These notes report only estimates from a machine-learned model of what the named methods would give, not calculations or measurements. Some random noise has been added.

Based on estimated HSE06, the complex binding energy (isolated defects minus complex) for neutral defects for Fe on Si's site next to interstitial vanadium in zinc-blende SiGe (F-43m, an ordered alloy) is estimated at 2.42 eV.
With estimated HSE06, the E_bind (neutral defects, energy released on pairing) for Ti in an interstitial position neighboring a S-site vacancy in 2H-MoS2 is 2.1 eV.
Modelling the complex formed when a single Ru interstitial joins the Al3V cluster in diamond-cubic germanium (Fd-3m) with estimated HSE06, one finds that the neutral-interstitial binding energy is about 2.8 eV.
As for bismuth incorporated on the oxygen sublattice adjacent to an interstitial hafnium atom (Bi_O–Hfᵢ) in alpha-quartz O₂Si, the pairing energy for neutral defects (positive means attraction) with estimated HSE06 comes out at 4.48 eV.
Question: For the Ir(111)/Al2O3(01-12) (corundum structure) interface with 6.2 Cl atoms per square nanometre (remark: this method failed a lab check: a work of adhesion's change between two substrates), what is the relaxed work of adhesion in estimated r²SCAN+rVV10? Answer: 0.63 J m-2.
The interface segregation energy (referenced to the dopant inside the semiconductor, negative if the best interface site attracts it) obtained with estimated r2SCAN for an interstitial O atom at an interface site in the Pt2Ge (Fe2P type)/Ge(100) stack (remark: an idealized interface) is -0.5 eV.
The estimated r2SCAN number for the relaxed work of separation of Au(001) in contact with LiTaO3(10-10) (lithium niobate type) across an interface containing a sheet density of 1.3e15 Al atoms per cm² (remark: not checked against measurements) is 1.2 J m-2.
Question: For In(101) bonded to BaF2(111) (fluorite type) with Ti at a dose of 1.1e15 cm^-2 in between (remark: not checked against measurements), what is the work of separation after relaxation in estimated r2SCAN? Answer: 1.25 J m-2.
For a complex of a substitutional zirconium dopant and a substitutional chlorine dopant (ZrSi–ClSi) in Si-I, estimated HSE06 gives the binding energy (positive if they attract) (between neutral defects) as 2.5 eV.
For Au(111) on V-terminated SrVO3(001) (cubic perovskite type) with 0.33 ML of O where the two meet (remark: this method has passed no lab check, and failed one on pairs that react), estimated r²SCAN+rVV10 gives the relaxed separation energy per unit area as about 0.5 J m-2.
The predicted binding energy (positive if they attract) (between neutral defects) for Te substituting for O next to a C interstitial defect in zircon (ZrSiO4), using estimated HSE06, is about 1.6 eV.
Result for an interstitial F atom at the interface of WC on Si(100) (remark: an idealized interface), estimated r2SCAN level, interface segregation energy: -0.6 eV.
In the case of the S interstitial at the plane of contact between TiRh3 and Si(100) (remark: an idealized interface), the segregation energy (best interface site versus semiconductor bulk, negative values favour pile-up) from estimated r2SCAN is about -4.2 eV.
